Properties predicted by machine learning for known or invented materials.

| crystal | symmetry | system | theory | remark | result |
|---|---|---|---|---|---|
| Pm-3m PdCu3(111) on F-43m BP(110) | - | - | ML-r2SCAN+rVV10 | this method failed a lab check | work of separation per unit area 2.52 J m-2 |
| MgTe₂ | #205 | N_Te center | ML-r2SCAN+rVV10 with HSE06 band edges | further charges may be stable | acceptor ionization energy (−/0) 0.05 eV |
| AgGaO₂ | #166 | Sn_Ga center | ML-r2SCAN with HSE06 band edges | further charges may be stable | (0/+) defect level above the top of the valence band 1.98 eV |
| Im-3 IrP3(110) on R-3m RbTmS2(10-14) | - | - | ML-r2SCAN+rVV10 | this method failed a lab check | work of separation per unit area 0.93 J m-2 |